crystalline Nb3Al/HfO2 interface, with 7 O/nm² at the interface; ML-r2SCAN (remark: a learned potential made the glass; this method failed a lab check); Φm,eff 4.0 eV